Machine-learning estimates, not calculations

Compound, Theory, Remark, Interface separation energy [J m⁻²]
trigonal Sb2Te (0001) on hexagonal LiO (10-10), ML-predicted r²SCAN+rVV10, this method failed a lab check: work of separation, 0.3